1. Br<sub>4</sub>O<sub>4</sub>ScY<sub>3</sub> [P-1, No. 2], (011) face, from the bulk band edges: ML-DFT-HSE06 valence band maximum below the vacuum level 7.9 eV